A fitted model's guesses (not first-principles results):

RbNaHgSnTe4 in I-4 was studied in ML-DFT-PBEsol, where its shear modulus of elasticity equals 7.3 GPa.
Within ML-DFT-r2SCAN, the silver copper tungsten sulfide AgCuWS4 in I222 is found to have a bulk modulus B_0 of 19.4 GPa.
the In0.5625Ga0.4375As/MgSe heterojunction on InP(001) was studied in ML-HSE06 + SOC (remark: this method failed a lab check), where its valence band offset E_v(In0.5625Ga0.4375As) − E_v(MgSe) equals 1.83 eV.
Within ML-GW (G₀W₀@r²SCAN), ScB3O6 in R3 is found to have an estimated electronic band gap of 7.47 eV.